Values estimated by a neural network for known or invented materials (not calculations).

Compound  Symmetry  Case  Method  Remark  Result
BeMoSiO6  P1  (111) surface, from the bulk band edges  ML-r2SCAN meta-GGA  -  ionisation energy 8.7 eV
amorphous Hf0.6Al0.4O1.8 on monolayer WSe2  -  -  ML-r²SCAN with hybrid band edges  a learned potential made the glass; this method failed a lab check  conduction band offset (Hf0.6Al0.4O1.8 minus WSe2) 1.6 eV